* Nb7Sb8Pd4Pt [R3]: ML-r2SCAN meta-GGA ρ(300 K) 134 μΩ cm
* orthorhombic Rh$_3$Ta$_2$Tc$_3$ [Pmmm, orthorhombic]: ML-r2SCAN meta-GGA ρ(300 K) 14.8 μΩ cm
* RbNiPu2S4 [Cmcm]: ML-r2SCAN meta-GGA ρ(300 K) 126 μΩ cm
* rhombohedral Ti$_4$HfN$_3$ [R$\bar{3}$m, rhombohedral]: ML-r2SCAN meta-GGA ρ(300 K) 50 μΩ cm
* Mg2RhAg2 [Cmmm]: ML-r2SCAN meta-GGA ρ(300 K) 5.1 μΩ cm
* orthorhombic Ti$_6$Co$_{11}$Cu$_8$B$_2$ [Pmmm, orthorhombic]: ML-r2SCAN meta-GGA ρ(300 K) 35.0 μΩ cm
* tetragonal RuSc$_6$N$_4$ [I4/mmm, tetragonal]: ML-r2SCAN meta-GGA ρ(300 K) 21.7 μΩ cm
* orthorhombic Mg$_5$AgAu$_6$ [Immm, orthorhombic]: ML-r2SCAN meta-GGA ρ(300 K) 6.6 μΩ cm
* rhombohedral Y$_2$Cu$_2$Se [R$\bar{3}$m, rhombohedral]: ML-r2SCAN meta-GGA ρ(300 K) 51 μΩ cm
* Y3FeO [Cmcm]: ML-r2SCAN meta-GGA ρ(300 K) 140 μΩ cm
* tetragonal MnAs [P4/mmm, tetragonal]: ML-DFT (PBEsol) ρ(300 K) 28.0 μΩ cm
* NbFe6P6 [P6/mmm]: ML-DFT (PBEsol) ρ(300 K) 90 μΩ cm
* trigonal KEuSiS$_4$ [P3, trigonal]: ML-r2SCAN meta-GGA ρ(300 K) 102 μΩ cm
* monoclinic La$_2$PdTa [P2$_1$/m, monoclinic]: ML-r2SCAN meta-GGA ρ(300 K) 99 μΩ cm
* cubic LiCa$_2$Zn$_9$Sn$_4$ [Fm$\bar{3}$m, cubic]: ML-r2SCAN meta-GGA ρ(300 K) 35.5 μΩ cm
* orthorhombic Y$_{12}$Ni$_3$IrPd$_4$ [Pmmm, orthorhombic]: ML-r2SCAN meta-GGA ρ(300 K) 105 μΩ cm
* rhombohedral TiZrC$_2$ [R$\bar{3}$m, rhombohedral]: ML-PBEsol + spin-orbit coupling ρ(300 K) 14.7 μΩ cm
* triclinic Ho$_2$Tm$_4$AgIr$_3$Se$_2$ [P1, triclinic]: ML-r2SCAN meta-GGA ρ(300 K) 63 μΩ cm
* HfZr5Sn4Pd6 [P321]: ML-DFT (PBEsol) ρ(300 K) 95 μΩ cm
* cubic Pt$_3$Mg$_7$ [Im$\bar{3}$m, cubic]: ML-PBEsol + spin-orbit coupling ρ(300 K) 12.3 μΩ cm
* orthorhombic NbCrGa [Amm2, orthorhombic]: ML-r2SCAN meta-GGA ρ(300 K) 125 μΩ cm
* CuPt3Si4 [Pm]: ML-r2SCAN meta-GGA ρ(300 K) 25.4 μΩ cm
* cubic ZrSi$_{12}$ [Fm$\bar{3}$m, cubic]: ML-PBEsol + spin-orbit coupling ρ(300 K) 39.2 μΩ cm
* monoclinic Na$_2$Pd$_2$As [C2/c, monoclinic]: ML-r2SCAN meta-GGA ρ(300 K) 33.4 μΩ cm